# A fitted model's guesses for known or invented materials (not first-principles results)

ML-DFT-r2SCAN gives an amorphous SiO2/HfO2 stack with an oxide layer whose cations are 75% indium and 25% gallium (remark: a learned potential made the glass; this method failed a lab check; the HfO2 is largely crystalline) a ΔV_th of -0.109 V.
ML-DFT-r2SCAN gives an amorphous SiO2/HfO2 stack with an oxide layer whose cations are 75% silver and 25% niobium (remark: a learned potential made the glass; this method failed a lab check; the HfO2 is largely crystalline) a ΔV_th of -0.860 V.
ML-DFT-r2SCAN gives an amorphous SiO2/HfO2 stack with an oxide layer whose cations are 75% sodium and 25% lutetium (remark: a learned potential made the glass; this method failed a lab check; the HfO2 is largely crystalline) a ΔV_th of -1.337 V.
ML-DFT-r2SCAN predicts that an amorphous SiO2/HfO2 stack with an oxide layer whose cations are 75% calcium and 25% gadolinium (remark: a learned potential made the glass; this method failed a lab check; the HfO2 is largely crystalline) has a ΔV_th of -0.781 V.
ML-DFT-r2SCAN gives amorphous SiO2/HfO2 with an oxide layer of 75% Al and 25% Ag (remark: a learned potential made the glass; this method failed a lab check; the HfO2 is largely crystalline) a ΔV_th of -0.351 V.
ML-DFT-r2SCAN gives amorphous SiO2/HfO2 with a mixed-oxide dipole layer (50% Gd, 50% Rb, 3.6×10¹⁴ cations/cm²) (remark: a learned potential made the glass; this method failed a lab check; the HfO2 is largely crystalline) a ΔV_th of -1.228 V.
ML-DFT-r2SCAN predicts that amorphous SiO2/HfO2 with a mixed-oxide dipole layer (50% La, 50% Nb, 10.9×10¹⁴ cations/cm²) (remark: a learned potential made the glass; this method failed a lab check; the HfO2 is largely crystalline) has a ΔV_th of -0.374 V.
ML-DFT-r2SCAN predicts that an amorphous SiO2/HfO2 stack with an oxide layer whose cations are 75% tantalum and 25% silver (remark: a learned potential made the glass; this method failed a lab check; the HfO2 is largely crystalline) has a ΔV_th of -0.496 V.
ML-DFT-r2SCAN gives an amorphous SiO2/HfO2 stack with an oxide layer whose cations are 50% lutetium and 50% uranium (remark: a learned potential made the glass; this method failed a lab check; the HfO2 is largely crystalline) a ΔV_th of -0.103 V.
ML-DFT-r2SCAN predicts that an amorphous SiO2/HfO2 stack with an oxide layer whose cations are 50% calcium and 50% germanium (remark: a learned potential made the glass; this method failed a lab check; the HfO2 is largely crystalline) has a ΔV_th of -0.467 V.
ML-DFT-r2SCAN gives amorphous SiO2/HfO2 with an oxide layer of 75% Lu and 25% P (remark: a learned potential made the glass; this method failed a lab check; the HfO2 is largely crystalline) a ΔV_th of -0.247 V.
ML-DFT-r2SCAN gives an amorphous SiO2/HfO2 stack with an oxide layer whose cations are 75% gallium and 25% neodymium (remark: a learned potential made the glass; this method failed a lab check; the HfO2 is largely crystalline) a ΔV_th of -0.122 V.